ML-r2SCAN gives tetragonal Ir8W (space group I4/mmm, No. 139) a S-wave velocity V_S of 3.30 km/s. ML-r2SCAN gives monoclinic Ni5Ti2Zr3P10 (space group C2/m, No. 12) a S-wave velocity V_S of 3.89 km/s. ML-r2SCAN predicts that orthorhombic Sc9Ga2SiNi3Ag (space group Pmm2, No. 25) has a S-wave velocity V_S of 2.88 km/s. ML-r2SCAN predicts that tetragonal AlZnBa6 (space group I4/mmm, No. 139) has a S-wave velocity V_S of 1.49 km/s. ML-r2SCAN gives tetragonal TaMnS4 (space group P-42m, No. 111) a S-wave velocity V_S of 2.06 km/s. ML-r²SCAN+rVV10 predicts that Mg6CdCo4O16 (space group P21) has a S-wave velocity V_S of 4.15 km/s. ML-r2SCAN predicts that tetragonal Pd10Hg2Cu5Y (space group I4/mmm, No. 139) has a S-wave velocity V_S of 1.95 km/s. ML-r2SCAN gives BaSrGe (space group P3m1) a S-wave velocity V_S of 1.70 km/s. ML-r2SCAN gives SnPd3S6 (space group P1) a S-wave velocity V_S of 2.15 km/s. ML-r2SCAN gives tetragonal RhZrY (space group P4/nmm, No. 129) a S-wave velocity V_S of 2.00 km/s. ML-r2SCAN gives orthorhombic SnAuMgCa (space group Cmc2_1, No. 36) a S-wave velocity V_S of 2.12 km/s. ML-r2SCAN predicts that tetragonal Rh4Co (space group I4/m, No. 87) has a S-wave velocity V_S of 3.40 km/s.